# Predictions of a model fitted to DFT for real and hypothetical materials (not calculations)

We ran ML-DFT-r2SCAN on orthorhombic Ni2CaGe (No. 59) and found that its hydrostatic bulk modulus is 71 GPa.

We ran ML-DFT-r2SCAN on rhombohedral Mn5Y2Ge12 (No. 166) and found that its hydrostatic bulk modulus is 79 GPa.

We ran ML-r2SCAN+rVV10 on monoclinic C5H3KO3 (No. 14) and found that its hydrostatic bulk modulus is 16 GPa.

When triclinic UGd2Cs5I9Cl6 (No. 2) is calculated with ML-r2SCAN+rVV10, the hydrostatic bulk modulus is 12 GPa.

When cubic SnLu (No. 221) is calculated with ML-DFT-r2SCAN, the hydrostatic bulk modulus is 71 GPa.

We ran ML-r2SCAN+U on monoclinic AlFeCu2O5 (No. 13) and found that its hydrostatic bulk modulus is 178 GPa.

When hexagonal Ga4VYb (No. 187) is calculated with ML-DFT-r2SCAN, the hydrostatic bulk modulus is 82 GPa.

We ran ML-DFT-r2SCAN on monoclinic Rh4Zr5 (No. 12) and found that its hydrostatic bulk modulus is 148 GPa.

We ran ML-DFT-r2SCAN on tetragonal Zn3PdTi4 (No. 123) and found that its hydrostatic bulk modulus is 128 GPa.

When Sr2Pt4AlGe3 (P-4m2) is calculated with ML-DFT-r2SCAN, the hydrostatic bulk modulus is 111 GPa.

We ran ML-DFT-r2SCAN on tetragonal Ru2MnY3 (No. 123) and found that its hydrostatic bulk modulus is 88 GPa.

When cubic InRhRuHf (No. 216) is calculated with ML-DFT-r2SCAN, the hydrostatic bulk modulus is 198 GPa.

We ran ML-DFT-r2SCAN on tetragonal Pd3PtY4 (No. 123) and found that its hydrostatic bulk modulus is 101 GPa.

When tetragonal IrNb4B (No. 124) is calculated with ML-DFT-r2SCAN, the hydrostatic bulk modulus is 233 GPa.

We ran ML-r2SCAN+U on rhombohedral Te3SbP6O24 (No. 146) and found that its hydrostatic bulk modulus is 41 GPa.

We ran ML-DFT-r2SCAN on tetragonal Ti4FeSc5 (No. 123) and found that its hydrostatic bulk modulus is 72 GPa.

We ran ML-DFT-r2SCAN on Zr2CuAl (I4/mmm) and found that its hydrostatic bulk modulus is 117 GPa.

When Zn3Pt4Rh2 (Pmmn) is calculated with ML-DFT-r2SCAN, the hydrostatic bulk modulus is 215 GPa.

We ran ML-DFT-r2SCAN on orthorhombic Au3Pt2Ca (No. 44) and found that its hydrostatic bulk modulus is 139 GPa.

We ran ML-DFT-r2SCAN on Ba2MnHfS6 (P-3m1) and found that its hydrostatic bulk modulus is 54 GPa.

When tetragonal Cu5LaSi (No. 140) is calculated with ML-DFT-r2SCAN, the hydrostatic bulk modulus is 115 GPa.

We ran ML-DFT-r2SCAN on orthorhombic MnHo3Ge2 (No. 62) and found that its hydrostatic bulk modulus is 75 GPa.

We ran ML-DFT-r2SCAN on rhombohedral Rh9IrCu14Sr (No. 166) and found that its hydrostatic bulk modulus is 173 GPa.

When La8Y12In5Ge15 (Pmm2) is calculated with ML-DFT-r2SCAN, the hydrostatic bulk modulus is 69 GPa.